| Compound | Symmetry | System | Method | Remark | Result |
|---|---|---|---|---|---|
| Hg0.0625Mg0.9375Te/InSb grown on CdS0.1875Te0.8125(110) | - | - | ML-HSE06 with spin–orbit coupling | this method failed a lab check | valence band offset of Hg0.0625Mg0.9375Te with respect to InSb -1.5 eV |
| Bi2Se3 | Cc | point defect Va_Bi | ML-r2SCAN+rVV10 with HSE06 band edges | further charges may be stable | transition level ε(-/0) measured from the VBM 0.4 eV |
| Ag3Sn2Ge3P6 | I-43m | point defect N_P, at the defect's most favorable μ limit | ML-r2SCAN with HSE06 band edges | further charges may be stable | ΔHf (EF = E_VBM + Eg/2) 1.9 eV |
| (3 2 1) CaMg surface | Pm-3m | - | ML-r2SCAN | - | E_vac − EF 3.0 eV |
| YMgIr2Ga2 | P-3m1 | - | ML-r2SCAN | - | heat of formation -0.7 eV/atom |
| a-Al2O3-ZnO-La2O3 (molar ratio 53.7:34.7:11.6) | - | - | ML-r2SCAN | a learned potential made the glass | formation energy -3.0 eV/atom |
| (2 1 3) Ba4Ti3V4As2O25 surface | I41/a | - | ML-r2SCAN | - | ionization potential (IP) 6.5 eV |
| Hf3W6Zn10O35 | C2 | - | ML-r2SCAN+U | - | bulk modulus 158 GPa |
| W | - | isolated Ru solute atom | ML-r2SCAN | - | enthalpy of solution from the pure element 0.9 eV |
| Si2CO2 | I41/amd | - | ML-r2SCAN | without LO-TO splitting | highest Γ-point phonon frequency 1092 cm⁻¹ |
| MnHfTe | Imm2 | - | ML-HSE06 | - | estimated electronic band gap 0.0 eV |
| Ni(111)/Nb2O5(110) (B-type pentoxide type) interface | - | - | ML-r2SCAN+rVV10 with HSE06 band edges | - | Ec − EF at the interface 1.1 eV |
| LaCoGe4As2Ir | I-4m2 | - | ML-r2SCAN | - | bulk modulus 112 GPa |
| amorphous Si93Te7 oxynitride with 55% N | - | - | ML-r2SCAN+rVV10 | a learned potential made the glass | formation energy -1.7 eV/atom |
| Tb3MoB7 | Cmcm | - | ML-r2SCAN | 4f levels left out | estimated electronic band gap 0.0 eV |
| Ag2O3(010) (Fdd2) covered by LiRhO2(0001) (R-3m) | - | - | ML-r2SCAN+rVV10 | this method failed a lab check | interfacial work of separation 2.3 J/m^2 |